Machine-learning estimates, not calculations

We ran surrogate HSE on the (Na(i)–Si(i)) defect complex in low quartz (SiO2) (remark: shallow levels aren't counted) and found that its transition level above valence band (+3/+1) is 3.28 eV. We ran ML-estimated HSE on the (Cu(i)–Cu(i)) defect complex in sapphire (Al2O3) (remark: shallow levels aren't counted) and found that its transition level above valence band (0/-2) is 7.74 eV. We ran surrogate HSE on the (Zr(Hf)–Mn(i)) defect complex in monoclinic HfO2 (remark: shallow levels aren't counted) and found that its transition level above valence band (+4/+3) is 1.45 eV. When the (Zn(Zr)–H(i)) defect complex in monoclinic Hf1 O4 Zr1 in Pc (ordered alloy structure) is calculated with estimated HSE (remark: shallow levels aren't counted), the transition level above valence band (-3/-5) is 5.54 eV. We ran ML-estimated HSE on As on O's site next to Zn on In's site in bixbyite In2O3 in Ia-3 (remark: shallow levels aren't counted) and found that its transition level above valence band (+2/0) is 2.21 eV. When Ti on the C site next to a vanadium interstitial defect in 4H-SiC in P6_3mc is calculated with ML-predicted HSE (remark: shallow levels aren't counted), the transition level above valence band (+2/+1) is 1.46 eV.